1. PdZn/ZnO(000-1): ML-r²SCAN with HSE06 band edges (remark: this method failed a lab check) n-type Schottky barrier 0.2 eV
2. HfAl$_{3}$/AlGaN$_{2}$(0001): ML-r²SCAN with HSE06 band edges (remark: this method failed a lab check) n-type Schottky barrier 1.1 eV
3. Ni$_{2}$Ge/SiGe(001): ML-r²SCAN with HSE06 band edges (remark: this method failed a lab check) n-type Schottky barrier 0.7 eV
4. YNi/β-Ga$_{2}$O$_{3}$(100): ML-r²SCAN with HSE06 band edges (remark: this method failed a lab check) n-type Schottky barrier 0.0 eV
5. ZrCo on diamond(001): ML-r²SCAN with HSE06 band edges (remark: this method failed a lab check) n-type Schottky barrier 4.2 eV
6. NbCr$_{2}$/ZnTe(110): ML-r²SCAN with HSE06 band edges (remark: this method failed a lab check) n-type Schottky barrier 0.9 eV
7. CuGa$_{2}$/AlGaN$_{2}$(10-10): ML-r²SCAN with HSE06 band edges (remark: this method failed a lab check) n-type Schottky barrier 1.8 eV
8. MoP on Si(001), with segregated Li: ML-r²SCAN with HSE06 band edges (remark: this method failed a lab check) n-type Schottky barrier 0.4 eV
9. IrSi/InAlP$_{2}$(110): ML-r²SCAN with HSE06 band edges (remark: this method failed a lab check) n-type Schottky barrier 1.1 eV
10. Fe$_{3}$Si/GaAs(110): ML-r²SCAN with HSE06 band edges (remark: this method failed a lab check) n-type Schottky barrier 0.5 eV
11. RhGe/GaN(10-10): ML-r²SCAN with HSE06 band edges (remark: this method failed a lab check) n-type Schottky barrier 1.1 eV
12. TaIr$_{3}$/β-Ga$_{2}$O$_{3}$(001): ML-r²SCAN with HSE06 band edges (remark: this method failed a lab check) n-type Schottky barrier 0.5 eV